However they are worded, all statements below give machine-learned estimates of the named method's results, not calculations or measurements. Some random noise has been added.

In surrogate HSE06, the pairing energy for neutral defects (isolated defects minus complex) associated with the Sr_Si-Ta_i complex in diamond cubic silicon (Fd-3m) is 2.8 eV.
For a complex of a Zn dopant on a Ge site and an interstitial Fe atom in zinc-blende Si0.5Ge0.5 (ordered alloy structure), the surrogate HSE06 binding energy of the complex for neutral defects (energy released on pairing) is about 1.6 eV.
Surrogate HSE06 predicts the binding energy of the added interstitial for the vacancy-dopant cluster Ge4V in diamond cubic Si (Fd-3m) after capturing the palladium interstitial (remark: all defects neutral) to be 3.68 eV.
Checked the surrogate HSE06 pair binding energy (neutral pair from neutral constituents, positive means attraction) for H on Ge's site next to interstitial Al in diamond-cubic Ge (Fd-3m) and got 3.90 eV.
The surrogate HSE06 binding energy of the complex (positive means attraction) for neutral pair from neutral constituents for the Cr-C pair (Cr_Ge–C_i) in zinc-blende Si0.5Ge0.5 (F-43m, no. 216, ordered alloy structure) is 2.62 eV.
Property: pairing energy (neutral pair from neutral constituents, positive if bound); system: the (Al_Si + Niᵢ) complex in Si-I; surrogate HSE06 value: 1.27 eV.
For the binding energy of the complex (neutral pair from neutral constituents, positive means attraction) for an Al interstitial defect next to a vanadium substitutional in α-germanium, the surrogate HSE06 value is about 1.6 eV.
If surrogate HSE06 is used for the vacancy-dopant cluster Al3V in diamond-cubic Ge (Fd-3m) with a single sodium interstitial attached, the resulting neutral-interstitial binding energy is 1.3 eV.
The sequential binding energy (energy with which the preformed neutral cluster holds one further neutral interstitial) for an interstitial copper atom attached to a complex of one vacancy and two As on adjoining lattice sites in diamond cubic Si (Fd-3m), according to surrogate HSE06, is 3.6 eV.
The entry for a cluster of one Ga and two P substituted next to a vacancy in Si records the surrogate HSE06 total association energy (energy released when the vacancy and all dopants come together, all species neutral) as 4.79 eV.
Method: surrogate HSE06; property: binding energy of the complex (neutral defects, positive means attraction); structure: vanadium at the Si position complexed with a Ru interstitial defect in zinc-blende Si0.5Ge0.5 (ordered arrangement of the alloy atoms); value: 1.5 eV.
